Surrogate-model predictions

| crystal | functional | remark | interfacial work of separation [J/m2] |
|---|---|---|---|
| CoSi(110) on a Ni3Ge(110) substrate | ML-estimated r2SCAN+rVV10 | - | 4.52 |
| TaB(010) on a BaAg5(11-21) substrate | ML-estimated r2SCAN+rVV10 | - | 2.72 |
| P4/mbm Ta3B2(100) on P4/nmm LaCuOS(001) | ML-estimated r2SCAN+rVV10 | this method failed a lab check: work of separation | 3.4 |
| TaSb2(001) on a ZrSi(010) substrate | ML-estimated r2SCAN+rVV10 | - | 2.92 |